Output of a DFT surrogate for materials that may not exist (not simulated directly)

According to ML-r2SCAN+rVV10, Rb₃Tl₃CaBr₈ in R3̄m, no. 166 has an effective mass of a hole (m*h) of 2.54 m_e.
According to ML-DFT (r2SCAN), Ba₀.₆₅Hf₀.₃₅Ox glass (remark: a learned potential made the glass) has an ε(0) of 15.8.
According to ML-r2SCAN+U, CuZn9O10 in P-1 has an effective mass of electrons of 2.30 m_e.
According to ML-r2SCAN+rVV10, the LiBa₃US₆(101̄1) surface in R3̄c, no. 167 has an IP of 4.19 eV.
At the ML-DFT (r2SCAN) level, Ta₀.₃₈Zr₀.₃₂Hf₀.₂₃Sr₀.₀₇Ox glass (remark: a learned potential made the glass) shows an ε(0) of 19.7.
According to ML-RPBE, the (102) surface of Sr3LaAg4 in P4/mmm has a CH₃ adsorption energy (RPBE) of 0.49 eV.
According to an ML model of the study of a defect (r2SCAN+rVV10, against HSE06's band edges), nickel at an interstitial site (Niᵢ) in InSe in P6₃/mmc, no. 194 (remark: further charges may be stable) has a defect formation energy at mid-gap under the most favorable growth conditions of 1.18 eV.
According to ML-r2SCAN with HSE06 band edges, a silicon-on-calcium antisite (Si_Ca) in CaSiTe₉As₇P in Cc, no. 9 (in the growth that favours it most) (remark: further charges may be stable) has an E_form (EF at midgap) of 1.11 eV.
According to ML-DFT (r2SCAN), α-FeSi2 on GaAs(001) has a γ_int of 1.88 J m⁻².
According to ML-r2SCAN+rVV10, the Te(AsO₃)₂(110) surface in Pa3̄, no. 205 has a surface energy per unit area of 0.39 J m⁻².
According to ML-r2SCAN with HSE06 band edges, c-BN(001) with a Cu₂As overlayer (remark: this method failed a lab check) has an electron Schottky barrier of 3.39 eV.
According to ML-r2SCAN+rVV10 with HSE06 band edges, a film of RuS₂(100) (Pa3̄) on AlO₂H(100) (Pnma) has a valence band offset of RuS₂ with respect to AlO₂H of 2.01 eV.
At the ML-r2SCAN with HSE06 band edges level, an aluminum atom occupying a magnesium lattice site (Al_Mg) in Mg₂VN₃ in Cmc2₁, no. 36 (remark: further charges may be stable) shows a (+1/0) CTL above the VBM of 2.56 eV.
According to ML-r2SCAN+rVV10, Te₀.₆₉La₀.₂₂Si₀.₀₉Ox glass (remark: a learned potential made the glass) has a Young's modulus (Y) of 46.4 GPa.
At the ML-r2SCAN+rVV10 with HSE06 band edges level, the Ti₃AlN(100) (Pm3̄m)/AlN(112̄0) (P6₃mc) interface (remark: this method failed a lab check) shows an electron Schottky barrier of 2.42 eV.
According to ML-hybrid DFT (HSE06), Sn on Sb's site in SrLaSbTe in R3m (remark: further charges may be stable) has a (0/-1) CTL above the VBM of 0.28 eV.
According to ML-DFT (r2SCAN), amorphous Si70La26Ta4 oxide (remark: a learned potential made the glass) has a formation energy E_f of -3.13 eV atom⁻¹.
At the ML-DFT (r2SCAN) level, Zn₀.₄₆Hf₀.₂₈In₀.₂₆Ox glass (remark: a learned potential made the glass) shows an ε(0) of 16.3.
At the ML-DFT (r2SCAN) level, a neutral Ge vacancy in Na2GeS3 in Cmc21 (Ge-rich) shows a formation enthalpy of 2.69 eV.
According to ML-hybrid DFT (HSE06), the Zr₂CoRhAs₂(210) surface in Pm, no. 6 (from the bulk band edges) has an IP of 4.41 eV.
According to ML-r2SCAN with HSE06's shift, Na₀.₅₄Al₀.₂₈Si₀.₁₈Ox glass (remark: a learned potential made the glass; this method failed a lab check) has an estimated Tauc gap energy ET of 4.82 eV.
At the ML-r2SCAN+rVV10 level, P4/mmm TiAlN2(001) [rock salt (100)] on Fd-3m Ca2Nb2O7(110) (remark: this method failed a lab check) shows an ideal work of separation of 1.46 J m⁻².
According to ML-r2SCAN+U, WMoO₄ in P3₁21, no. 152 has an effective mass of electrons of 1.63 m_e.
At the ML-hybrid DFT (HSE06) level, Sb on Se's site in FeSe2 in Pnnm (remark: further charges may be stable) shows a (+1/0) CTL above the VBM of 0.37 eV.
At the ML-DFT (r2SCAN) level, the KNbS₂(101̄4) surface in P6₃/mmc, no. 194 (from the bulk band edges) shows an IP of 2.96 eV.
At the ML-DFT (r2SCAN) level, the Sr₂PrNbO₆(100) surface in P2₁/c, no. 14 (remark: 4f levels left out) shows an IP of 5.31 eV.
According to ML-r2SCAN with HSE06 band edges, the germanium self-interstitial (Geᵢ) in BaGeO₃ in C2/c, no. 15 (remark: further charges may be stable) has a (+1/0) CTL above the VBM of 3.92 eV.
According to ML-r2SCAN with hybrid band edges, a film of a-B₀.₆Nb₀.₄O₁.₉ on 1L-WSe₂ (remark: a learned potential made the glass; this method failed a lab check) has a conduction-edge offset (barrier for electrons) of 0.02 eV.
According to ML-DFT (r2SCAN), Lu₃Au/a-HfO₂ (remark: a learned potential made the glass; this method failed a lab check) has a metal gate effective work function of 3.29 eV.
At the ML-DFT (r2SCAN) level, Al₅ZnFe₁₀Sn₃Au₃ in P1̄, no. 2 shows a bulk modulus B0 of 120 GPa.
According to ML-hybrid DFT (HSE06), a lanthanum-on-tantalum antisite (La_Ta) in La₈PdTa₇O₃₁F in P1, no. 1 (remark: further charges may be stable) has a (0/-1) CTL above the VBM of 0.48 eV.
According to ML-r2SCAN+rVV10, Fm-3m RbI(100) on R-3m MoB2(10-11), fit 2 (remark: this method failed a lab check) has an ideal work of separation of 0.69 J m⁻².